Estimates, from a fitted model

compound | ML-estimated thermal conductivity [W m⁻¹ K⁻¹]
Gd<sub>0.06</sub>Sm<sub>0.94</sub>As<sub>2</sub>H<sub>9</sub>O<sub>10</sub> (No. 52): 1.47
CuCo<sub>0.62</sub>Eu<sub>1.38</sub>S<sub>4</sub>: 1.56
Ag<sub>12</sub>Bi<sub>4</sub>S<sub>13</sub>: 0.283
ErSbPd: 2.68
Ca<sub>0.9</sub>Mg<sub>0.1</sub>CO<sub>3</sub>: 2.43
B3Cu4DyO10: 2.99
LaAu0.936Sb1.6Bi0.4: 12.8
Ag<sub>3</sub>SbS<sub>4</sub>: 0.487
Zr<sub>2</sub>P<sub>3</sub>Ru<sub>4</sub> (No. 189): 7.4
MgBiTe<sub>3</sub>: 0.75
KBaBi: 1.07
FeOSbSe<sub>2</sub>: 1.71
Nd-In-Fe compound NdIn12Fe4: 9.1
Ta<sub>2</sub>Cd<sub>4</sub>O<sub>9</sub>: 3.07
Yb<sub>3</sub>Fe<sub>5</sub>O<sub>12</sub>: 5.2
KNa<sub>2</sub>As: 1.48
Ce<sub>2</sub>Ge<sub>2</sub>O<sub>7</sub>: 3.11
Li<sub>3</sub>TlO<sub>2</sub>: 2.56
Ca<sub>4</sub>GdGa<sub>3</sub>O<sub>10</sub>: 2.45
CeRh<sub>4</sub>P<sub>12</sub>: 9.9
V0.9W0.1O2: 2.91
LaSbTe<sub>2</sub>O: 1.19
InSbPt5: 19.4
Cs4BaP2: 0.443
Cu0.88InMn0.12Te2: 2.66
Y<sub>0.98</sub>Tb<sub>0.02</sub>Sb: 10.1
Ca<sub>0.7</sub>La<sub>0.3</sub>FeAs<sub>2</sub>: 1.67
Ce-Fe-Bi compound CeFe4Bi12: 1.27
Co<sub>0.98</sub>Fe<sub>0.02</sub>S: 8.8
InCl3: 1.69
K<sub>4</sub>Be<sub>3</sub>Ru<sub>3</sub>O<sub>11</sub>: 3.76
Cu<sub>3</sub>NbS<sub>3.1</sub>Se<sub>0.9</sub>: 2.99